Estimated by a model fitted to DFT

orthorhombic nickel monosilicide (Pnma, #62), In–vacancy pair moving on the Si sublattice by ML-r²SCAN => migration barrier 1.95 eV
hexagonal lanthanum oxide (P-3m1, #164), Ti(La)–Ni(La) by ML-predicted HSE => binding energy (positive if they attract) (Ni_La(-1) + Ti_La(+1) → Ni_La–Ti_La(0)) 0.43 eV